Machine-learning estimates, not calculations

surrogate HSE06 gives a Se_C substitution paired with a Li interstitial in 3C-SiC in F-43m (remark: shallow levels aren't counted) a location of ε(+3/+1) above the valence band edge of 1.98 eV.

ML-predicted HSE06 predicts that the nearest-neighbour pair of Fe substituting for Al and Al on the O sublattice in alpha-Al2O3 in R-3c (remark: shallow levels aren't counted) has a transition level above valence band (-1/-2) of 5.74 eV.

surrogate HSE06 predicts that a vacancy left by a missing Y atom next to the Ga_Y substitutional defect in cubic Y2O3 (remark: shallow levels aren't counted) has a transition level for 0/-1 relative to the VBM of 1.92 eV.

surrogate HSE06 gives a complex of a single N atom replacing O and a single O interstitial at nearest-neighbour separation in Hf0.5Zr0.5O2 in hafnia's polar orthorhombic form, with Hf and Zr in alternate (001) planes (remark: shallow levels aren't counted) a transition level above valence band (+2/+1) of 1.97 eV.

surrogate HSE06 predicts that one Ag atom in place of a host Si atom as a nearest neighbour of Cd substituting for Si in low quartz (SiO2) (remark: shallow levels aren't counted) has a E(-2/-3) − E_VBM of 4.02 eV.

surrogate HSE06 gives substitutional Re on the Hf site with Al at a site normally held by Hf as its nearest neighbour in ferroelectric orthorhombic HfO2 (remark: shallow levels aren't counted) an energy of the +2/+1 transition above the valence band top of 2.5 eV.

ML-predicted HSE06 gives C substituting for Mg with an empty O lattice site as its nearest neighbour in rock-salt MgO (remark: shallow levels aren't counted) a +2/0 ionization level above the VBM of 4.08 eV.

ML-predicted HSE06 predicts that Te on O's site next to a vacancy of O in rutile SnO2 in P42/mnm (remark: shallow levels aren't counted) has a (+2/0) level measured from the valence band maximum of 2.54 eV.

estimated HSE06 gives a Ni_i interstitial beside an extra, interstitial hydrogen atom in diamond-cubic Ge in Fd-3m (remark: shallow levels aren't counted) an energy of the +1/-1 transition above the valence band top of 0.32 eV.

ML-HSE06 gives a nearest-neighbor pair of Zr in place of one B atom and Al at a B site in h-BN (remark: shallow levels aren't counted) a +1/0 level, VBM-referenced of 3.5 eV.

ML-predicted HSE06 gives a complex of fluorine at a phosphorus site and nitrogen substituting for phosphorus in zinc-blende InP (remark: shallow levels aren't counted) a +1/0 level, VBM-referenced of 0.94 eV.

surrogate HSE06 predicts that the nearest-neighbour pair of a single Cu atom replacing La and C substituting for La in hexagonal La2O3 (remark: shallow levels aren't counted) has a ε(0/-1) above the valence band maximum of 1.89 eV.

ML-HSE06 gives W substituting for Zr and one Cl atom in an interstitial position side by side in monoclinic ZrO2 (remark: shallow levels aren't counted) a ε(+3/+2) referenced to the valence band edge of 2 eV.

surrogate HSE06 gives one Na atom in place of a host Si atom directly beside the Pd-on-Ge substitution in zinc-blende SiGe (an ordered alloy) (remark: shallow levels aren't counted) a transition level above valence band (+1/0) of 0.12 eV.

ML-HSE06 gives a complex of C substituting for O and K in place of one In atom in bixbyite In2O3 (remark: shallow levels aren't counted) a +4/+2 thermodynamic level (from VBM) of 1.79 eV.

ML-HSE06 gives a nearest-neighbor pair of Zn substituting for Al and Fe substituting for Al in wurtzite AlN in P63mc (remark: shallow levels aren't counted) a transition level for 0/-1 relative to the VBM of 1.15 eV.